Formula & Space group & Case & Method & Remark & Result \\
\hline
β-Sc$_{1.25}$Bi$_{0.75}$O$_{3}$/β-Al$_{0.25}$In$_{0.25}$Ga$_{1.5}$O$_{3}$ heterojunction, pseudomorphic on β-In$_{0.25}$Ga$_{1.75}$O$_{3}$(010) & - & - & an ML model of a dielectric-dependent hybrid+SOC & this method failed a lab check & valence-band edge of β-Bi$_{0.75}$Sc$_{1.25}$O$_{3}$ above that of β-Al$_{0.25}$In$_{0.25}$Ga$_{1.5}$O$_{3}$ 0.89 eV \\
Pr$_{6}$YSn & P4/mmm & - & ML-r²SCAN & - & formation energy -0.21 eV/atom \\
Li$_{2}$BeGe (100) & F-43m & from the bulk band edges & ML-HSE & - & E$_{vac}$ − E$_{VBM}$ 2.82 eV \\
CuPd(110) on LiGaO2(010) (β-NaFeO2 structure) & - & - & ML-r2SCAN+rVV10 with HSE06 band edges & - & n-type barrier height 1.99 eV \\
Ag$_{2}$InGaTe$_{2}$S$_{2}$ & C2 & - & ML-r2SCAN and r2SCAN+rVV10 & - & electronic contribution to the dielectric constant 8.1 \\
amorphous Si36Al34Sc23Mg7 oxynitride with 35% N & - & - & ML-r²SCAN & a learned potential made the glass & estimated band gap (tail states included) 3.10 eV \\
OsPt2 & C2/m & - & ML-r²SCAN & - & bulk modulus B$_{0}$ 314 GPa \\
PdSe$_{2}$ monolayer in contact with Cd(0001) & - & - & ML-r2SCAN+rVV10 with HSE06 band edges & this method failed a lab check & n-type barrier height 0.60 eV \\